Estimated by a model fitted to DFT

ML-r²SCAN+rVV10 run on NdS(100) with a MnAl(001) overlayer finished: work of separation = 2.1 J/m²
ML-r²SCAN+rVV10 run on Ga(010) bonded to Mg-terminated MgB2(0001) (remark: this method has passed no lab check, and failed one on pairs that react) finished: work of separation = 2.1 J/m²
ML-r²SCAN+rVV10 run on HfS2(0001) with a NbC(100) overlayer (remark: this method failed a lab check: work of separation) finished: work of separation = 0.9 J/m²
ML-r²SCAN+rVV10 run on KF(100) with a TiGa3(101) overlayer (remark: this method failed a lab check: work of separation) finished: work of separation = 0.3 J/m²